Values estimated by a neural network for known or invented materials (not calculations).

non-crystalline Si15Sb51Te34 (at.%); ML-r2SCAN+rVV10 (remark: a learned potential made the glass); modulus of elasticity: 26.2 GPa
non-crystalline Hf0.54Al0.46O1.265N0.336; ML-r2SCAN+rVV10 (remark: a learned potential made the glass); modulus of elasticity: 163 GPa
amorphous Al55B24Ca21 oxide; ML-r2SCAN+rVV10 (remark: a learned potential made the glass); modulus of elasticity: 90 GPa
non-crystalline (Ga2O3)0.316(SnO2)0.526(ZnO)0.158; ML-r2SCAN+rVV10 (remark: a learned potential made the glass); modulus of elasticity: 125 GPa
a-Fe51Co27P22 (at.%); ML-DFT (r2SCAN) (remark: a learned potential made the glass; the modulus is about 15% above a fully relaxed glass's); modulus of elasticity: 156 GPa
non-crystalline Ge58Sb42 (at.%); ML-r2SCAN+rVV10 (remark: a learned potential made the glass); modulus of elasticity: 51.0 GPa
amorphous Ni43Al38P19 oxide; ML-r2SCAN+rVV10 (remark: a learned potential made the glass); modulus of elasticity: 103 GPa
amorphous As17Se73Te10; ML-r2SCAN+rVV10 (remark: a learned potential made the glass); modulus of elasticity: 13.7 GPa